These calculated values have been blurred a little, so none is exact

| compound | symmetry | system | theory | pair binding energy ((Ta_{Hf}–Y_{Hf}) (q = +1) formed from Ta_{Hf} (q = +1) + Y_{Hf} (q = 0), isolated defects minus complex) [eV] |
|---|---|---|---|---|
| hafnium oxide | Pca21 | complex of substitutional Y on the Hf site and substitutional Ta on the Hf site | approximate hybrid DFT (HSE06) | 0.05 |